According to ML-r2SCAN+rVV10, glassy Ag₀.₅₃As₀.₄₇ (remark: a learned potential made the glass) has an E-modulus of 45.2 GPa.
At the ML-r2SCAN+rVV10 level, glassy In₀.₆₈S₀.₃₂ (remark: a learned potential made the glass) shows an E-modulus of 40.2 GPa.
At the ML-r2SCAN+rVV10 level, glassy silicon aluminum oxynitride (Al/(Si+Al) = 0.37, N/(N+O) = 0.46) (remark: a learned potential made the glass) shows an E-modulus of 171 GPa.
According to ML-r2SCAN+rVV10, glassy Ge₀.₃₇Sb₀.₁₁P₀.₂₁S₀.₃₁ (remark: a learned potential made the glass) has an E-modulus of 40.1 GPa.